{"compound": "P4/mmm Ba2Nb5O9(001) on Pm-3m SrTiO3(110)", "method": "ML-r²SCAN+rVV10 with HSE06 band edges", "remark": "this method failed a lab check", "n-type SBH [eV]": 0.10}
{"compound": "film of TaN(100) (Fm-3m) on ZnTe(110) (F-43m)", "method": "ML-r²SCAN+rVV10 with HSE06 band edges", "remark": "this method failed a lab check", "n-type SBH [eV]": 1.03}
{"compound": "P-3m1 Sb2Te(0001) on P63mc AlN(10-10)", "method": "ML-r²SCAN+rVV10 with HSE06 band edges", "remark": "this method failed a lab check", "n-type SBH [eV]": 3.12}
{"compound": "film of LaCu2(10-11) (P6/mmm) on Si(100) (Fd-3m)", "method": "ML-r²SCAN+rVV10 with HSE06 band edges", "remark": "this method failed a lab check", "n-type SBH [eV]": 0.48}
{"compound": "film of Ti5Al2C3(0001) (R-3m) on Ag2SeO4(001) (Fddd)", "method": "ML-r²SCAN+rVV10 with HSE06 band edges", "remark": "this method failed a lab check", "n-type SBH [eV]": 0.11}
{"compound": "film of BaAg5(0001) (P6/mmm) on Ca2SiO4(100) (Pnma)", "method": "ML-r²SCAN+rVV10 with HSE06 band edges", "remark": "this method failed a lab check", "n-type SBH [eV]": 2.05}
{"compound": "Fm-3m Al(111) on P-3m1 SrZn2P2(0001)", "method": "ML-r²SCAN+rVV10 with HSE06 band edges", "remark": "this method failed a lab check", "n-type SBH [eV]": 0.77}
{"compound": "film of AuSn(10-11) (P63/mmc) on InGaAs2(001) (P-4m2) [zincblende (100)], fit 4", "method": "ML-r²SCAN+rVV10 with HSE06 band edges", "remark": "this method failed a lab check", "n-type SBH [eV]": 0.16}
{"compound": "film of Cu3Sn(001) (Pmmn) on BaSrTi2O6(110) (I4mm) [perovskite (100)]", "method": "ML-r²SCAN+rVV10 with HSE06 band edges", "remark": "this method failed a lab check", "n-type SBH [eV]": 0.28}
{"compound": "film of HfIr3(110) (Pm-3m) on Ba2TiO4(001) (P21/c)", "method": "ML-r²SCAN+rVV10 with HSE06 band edges", "remark": "this method failed a lab check", "n-type SBH [eV]": 2.24}
{"compound": "film of CoSi(111) (P213) on YVO4(100) (I41/amd)", "method": "ML-r²SCAN+rVV10 with HSE06 band edges", "remark": "this method failed a lab check", "n-type SBH [eV]": 0.47}
{"compound": "film of Y2C(0001) (R-3m) on CuGaTe2(103) (I-42d)", "method": "ML-r²SCAN+rVV10 with HSE06 band edges", "remark": "this method failed a lab check", "n-type SBH [eV]": 0.57}
{"compound": "film of Ag(100) (Fm-3m) on AgYTe2(100) (P-421m)", "method": "ML-r²SCAN+rVV10 with HSE06 band edges", "remark": "this method failed a lab check", "n-type SBH [eV]": 0.71}
{"compound": "film of Pt(100) (Fm-3m) on LiTaO3(11-20) (R3c)", "method": "ML-r²SCAN+rVV10 with HSE06 band edges", "remark": "this method failed a lab check", "n-type SBH [eV]": 1.99}
{"compound": "C2/m Ni3Sn4(100) on Cmc21 Cs2S3(010), fit 4", "method": "ML-r²SCAN+rVV10 with HSE06 band edges", "remark": "this method failed a lab check", "n-type SBH [eV]": 0.92}
{"compound": "film of TiN(100) (Fm-3m) on LaInO3(110) (Pnma)", "method": "ML-r²SCAN+rVV10 with HSE06 band edges", "remark": "this method failed a lab check", "n-type SBH [eV]": 0.93}